Formula, Space group, Theory, Estimated energy difference ΔE (absorption onset minus band gap) [eV]
FrRb2KCl4, "P2/m, No. 10", ML-r2SCAN+rVV10 shifted to the HSE06 gap, 0.079
Rb3CeAc3O8, "R-3m, No. 166", ML-r2SCAN shifted to the HSE06 gap, 0.395